Output of a DFT surrogate (not calculations).

With ML-DFT-r2SCAN, we obtain for Cd1 Se4 Zn3 [No. 215] (at T = 300 K) a phonon thermal conductivity of the isotopically pure crystal of 8.6 W/(m·K).
Calculations on Ba1 Cl6 Li1 Sb1 [No. 62] (at T = 300 K) with ML-r²SCAN+rVV10 yield a phonon thermal conductivity of the isotopically pure crystal of 0.60 W/(m·K).
With ML-DFT-r2SCAN, we obtain for Ge1 Li6 O8 Te1 [No. 141] (at T = 300 K) a phonon thermal conductivity of the isotopically pure crystal of 3.9 W/(m·K).
With ML-r²SCAN+U, we obtain for Bi1 Ga1 S3 [No. 15] (at T = 300 K) a phonon thermal conductivity of the isotopically pure crystal of 1.11 W/(m·K).
Calculations on Fr1 La1 Te4 [No. 125] (at T = 300 K) with ML-r²SCAN+rVV10 yield a phonon thermal conductivity of the isotopically pure crystal of 0.97 W/(m·K).
With ML-r²SCAN+rVV10, we obtain for As1 Bi1 Ca2 Mg2 O1 [No. 107] (at T = 300 K) a phonon thermal conductivity of the isotopically pure crystal of 4.0 W/(m·K).
With ML-DFT-r2SCAN, we obtain for HfV6Te8 [P-3m1] an average LTC at 300 K excluding isotope scattering, from r2SCAN Boltzmann transport calculations of 3.9 W/(m·K).
Calculations on Ba1 Nb2 O4 [No. 35] (temperature: 300) with ML-DFT-r2SCAN yield an average LTC at 300 K excluding isotope scattering, from r2SCAN Boltzmann transport calculations of 14.5 W/(m·K).
With ML-r²SCAN+rVV10, we obtain for Cr1 Ir3 Na4 S8 [No. 166] (at T = 300 K) a phonon thermal conductivity of the isotopically pure crystal of 7.1 W/(m·K).
With ML-DFT-r2SCAN, we obtain for Ca2Pb3Si3O11 [P-6] (temperature: 300) an average LTC at 300 K excluding isotope scattering, from r2SCAN Boltzmann transport calculations of 0.82 W/(m·K).
Calculations on Bi2 O5 Ti1 [No. 14] (at T = 300 K) with ML-DFT-r2SCAN yield a phonon thermal conductivity of the isotopically pure crystal of 1.18 W/(m·K).
With ML-DFT-r2SCAN, we obtain for Ba2 Cu3 I2 O4 [No. 139] (at T = 300 K) a phonon thermal conductivity of the isotopically pure crystal of 2.47 W/(m·K).
Calculations on Be2 Mn1 O3 [No. 33] with ML-DFT-r2SCAN yield an average LTC at 300 K excluding isotope scattering, from r2SCAN Boltzmann transport calculations of 22.1 W/(m·K).
Calculations on GaSrSN [Pca21] (at 300 K) with ML-r²SCAN+rVV10 yield a phonon thermal conductivity of the isotopically pure crystal of 3.4 W/(m·K).
Calculations on Al2 Cd3 Te6 [No. 146] (at T = 300 K) with ML-r²SCAN+rVV10 yield a phonon thermal conductivity of the isotopically pure crystal of 2.10 W/(m·K).
Calculations on Cs1 Lu1 Te2 [No. 194] (at T = 300 K) with ML-r²SCAN+rVV10 yield a phonon thermal conductivity of the isotopically pure crystal of 2.23 W/(m·K).
Calculations on Ir1 S4 Sb1 [No. 12] (at T = 300 K) with ML-r²SCAN+rVV10 yield a phonon thermal conductivity of the isotopically pure crystal of 31.1 W/(m·K).
With ML-DFT-r2SCAN, we obtain for Cs2ZrF6 [C2/c] (at 300 K) a phonon thermal conductivity of the isotopically pure crystal of 0.92 W/(m·K).
With ML-r²SCAN+rVV10, we obtain for Be1 Cd1 Ga1 Ni1 Se4 [No. 2] (temperature: 300) an average LTC at 300 K excluding isotope scattering, from r2SCAN Boltzmann transport calculations of 3.7 W/(m·K).
With ML-DFT-r2SCAN, we obtain for LiTlZn14S16 [P3m1] an average LTC at 300 K excluding isotope scattering, from r2SCAN Boltzmann transport calculations of 12.0 W/(m·K).
Calculations on chalcopyrite CdSiSb2 (at T = 300 K) with ML-r²SCAN+rVV10 yield a phonon thermal conductivity of the isotopically pure crystal of 6.0 W/(m·K).
With ML-r²SCAN+U, we obtain for CaFe2PdO6 [R3] (at 300 K) a phonon thermal conductivity of the isotopically pure crystal of 8.3 W/(m·K).
With ML-r²SCAN+rVV10, we obtain for O1 Sc2 Se2 [No. 2] an average LTC at 300 K excluding isotope scattering, from r2SCAN Boltzmann transport calculations of 4.3 W/(m·K).
Calculations on Fe2 Mn4 O12 Pb1 Sc1 [No. 14] (at T = 300 K) with ML-r²SCAN+U yield a phonon thermal conductivity of the isotopically pure crystal of 2.83 W/(m·K).
With ML-DFT-r2SCAN, we obtain for Al2 As3 Ga1 Se1 Zn1 [No. 6] (temperature: 300) an average LTC at 300 K excluding isotope scattering, from r2SCAN Boltzmann transport calculations of 17.9 W/(m·K).
Calculations on Bi1 Ga1 O8 Sb2 [No. 15] (at T = 300 K) with ML-DFT-r2SCAN yield a phonon thermal conductivity of the isotopically pure crystal of 5.5 W/(m·K).
With ML-DFT-r2SCAN, we obtain for AuRhF6 [R-3] (at 300 K) a phonon thermal conductivity of the isotopically pure crystal of 6.1 W/(m·K).
With ML-DFT-r2SCAN, we obtain for Cs1 Li1 Na1 Sb1 [No. 164] (temperature: 300) an average LTC at 300 K excluding isotope scattering, from r2SCAN Boltzmann transport calculations of 1.21 W/(m·K).
Calculations on Ca1 Lu2 S5 Se1 Zr1 [No. 8] (at T = 300 K) with ML-r²SCAN+rVV10 yield a phonon thermal conductivity of the isotopically pure crystal of 4.8 W/(m·K).
With ML-r²SCAN+rVV10, we obtain for Cd2 Ge1 S4 [No. 121] (temperature: 300) an average LTC at 300 K excluding isotope scattering, from r2SCAN Boltzmann transport calculations of 4.2 W/(m·K).
With ML-r²SCAN+rVV10, we obtain for Ca2La2S5 [P-3m1] an average LTC at 300 K excluding isotope scattering, from r2SCAN Boltzmann transport calculations of 4.0 W/(m·K).
With ML-r²SCAN+rVV10, we obtain for Ba1 Li2 Te2 [No. 33] (at T = 300 K) a phonon thermal conductivity of the isotopically pure crystal of 1.62 W/(m·K).